Estimates, from a fitted model

# ML-estimated incompressibility [GPa]; ML-estimated enthalpy of formation [eV/atom]; ML-estimated Young's modulus [GPa]; ML-estimated melting point [K]
NiH2SeO5 is 54 -1.04 76 840
Zn3Mo3N is 210 -0.25 260 1500
ZrNbSb is 120 -0.67 160 2200
VNO (space group I-42d) is 100 -1.53 130 1400
P2F is 12 -0.97 24 510
Ca3Cr2Ir3O12 is 150 -2.07 180 1800
Mg(NO3)2 is 28 -0.97 37 650
TiMo0.05W0.95P is 230 -0.82 330 2300
Si0.9In0.1P is 56 -0.26 90 1200
GdCu0.03B0.35Pd2.97 is 150 -0.79 130 1600
Lu1.9Cr0.1B6Co is 210 -0.71 400 2400
Fe1.2Mg0.8GeO4 is 160 -2.13 180 1700
WB2O6 is 47 -2.36 90 1100
Rh2C (space group P6_3/mmc) is 250 0.02 220 1600
Nd2Ge2O7 is 130 -2.90 150 1700
Ni12As5 is 170 -0.31 140 1200